# Neural-network predictions

| crystal | functional | remark | work of separation [J/m²] |
|---|---|---|---|
| Sb(0001) on MoO3(100) (molybdite structure) | ML-r²SCAN+rVV10 | this method failed a lab check | 0.36 |
| Pt(111) on top of Mo2N(100) (anti-anatase type) | ML-r²SCAN+rVV10 | this method failed a lab check | 4.07 |
| K(110) on top of Nb2O5(110) (B-type pentoxide type) | ML-r²SCAN+rVV10 | this method failed a lab check | 1.17 |
| CuZn(110) on TiO2(100) (rutile structure) | ML-r²SCAN+rVV10 | this method failed a lab check | 0.62 |
| RuAl(110) on TiSi(210) (FeB structure) | ML-r²SCAN+rVV10 | this method failed a lab check | 3.83 |
| CuZn(110) on BaF2(110) (fluorite structure) | ML-r²SCAN+rVV10 | this method failed a lab check | 0.39 |
| AgMg(110) on top of C(001) (diamond structure) | ML-r²SCAN+rVV10 | this method failed a lab check | 2.44 |
| Cu(111) on top of SnO2(110) (rutile type) | ML-r²SCAN+rVV10 | this method failed a lab check | 1.61 |
| Fe(110) on top of SrF2(110) (fluorite type) | ML-r²SCAN+rVV10 | this method failed a lab check | 0.61 |
| Tl(0001) on top of Ga2O3(010) (β-gallia structure) | ML-r²SCAN+rVV10 | this method failed a lab check | 0.96 |
| Cu3Au(111) on top of MgF2(101) (rutile type) | ML-r²SCAN+rVV10 | this method failed a lab check | 0.49 |
| Na(110) on top of ZrO2(210) (polar orthorhombic hafnia structure) | ML-r²SCAN+rVV10 | this method failed a lab check | 0.87 |
| Y(0001) on KBr(110) (rock salt structure) | ML-r²SCAN+rVV10 | this method failed a lab check | 0.53 |
| Pb(001) on top of NbSi2(0001) (C40 type) | ML-r²SCAN+rVV10 | this method failed a lab check | 1.49 |
| CuPd(110) on top of BaF2(110) (fluorite type) | ML-r²SCAN+rVV10 | this method failed a lab check | 0.50 |
| W(110) on top of InTaO4(−111) (wolframite type) | ML-r²SCAN+rVV10 | this method failed a lab check | 2.19 |
| Sr(111) on La2SiO5(−101) (X1 oxyorthosilicate structure) | ML-r²SCAN+rVV10 | this method failed a lab check | 0.82 |
| Rh(111) on top of MoO2(100) (tugarinovite type) | ML-r²SCAN+rVV10 | this method failed a lab check | 2.02 |
| Ga(010) on top of NbC(110) (rock salt type) | ML-r²SCAN+rVV10 | this method failed a lab check | 2.98 |
| CoAl(110) on top of Ta3N5(011) (pseudobrookite type) | ML-r²SCAN+rVV10 | this method failed a lab check | 1.76 |
| CuPd(110) on top of Nb2O5(100) (B-type pentoxide type) | ML-r²SCAN+rVV10 | this method failed a lab check | 1.05 |
| Ni(111) on top of B-terminated TaB2(0001) (aluminium diboride type) | ML-r²SCAN+rVV10 | this method failed a lab check | 4.23 |
| CuAu(101) on top of ZrO2(110) (polar orthorhombic hafnia structure) | ML-r²SCAN+rVV10 | this method failed a lab check | 1.18 |
| Zn(0001) on top of CaZrO3(001) (orthorhombic perovskite type) | ML-r²SCAN+rVV10 | this method failed a lab check | 0.76 |
| Cu(111) on CaZrO3(001) (orthorhombic perovskite structure) | ML-r²SCAN+rVV10 | this method failed a lab check | 1.10 |
| Au(111) on Ta2O5(111) (B-type pentoxide structure) | ML-r²SCAN+rVV10 | this method failed a lab check | 0.57 |
| Pt(111) on MoB(112) (α-MoB structure) | ML-r²SCAN+rVV10 | this method failed a lab check | 4.41 |
| Ga(010) on top of YAlO3(100) (orthorhombic perovskite type) | ML-r²SCAN+rVV10 | this method failed a lab check | 1.06 |
| Mo(110) on top of PbWO4(101) (scheelite type) | ML-r²SCAN+rVV10 | this method failed a lab check | 1.06 |
| Ta(110) on top of TiSi(210) (FeB type) | ML-r²SCAN+rVV10 | this method failed a lab check | 4.02 |
| Cr(110) on top of MoN-terminated MoN(11−20) (δ-MoN type) | ML-r²SCAN+rVV10 | this method failed a lab check | 4.09 |
| Ir(111) on Nb-ended NbB2(0001) (aluminium diboride structure) | ML-r²SCAN+rVV10 | this method failed a lab check | 6.33 |